ML-HSE06 hybrid DFT predicts that orthorhombic BiF3 (bismuth(III) fluoride) (Imm2) has an electronic contribution to the dielectric constant of 3.2.
ML-r²SCAN+rVV10 predicts that glassy Ge27Se73 (remark: a learned potential made the glass) has an energy of formation from the elements of -0.2 eV atom⁻¹.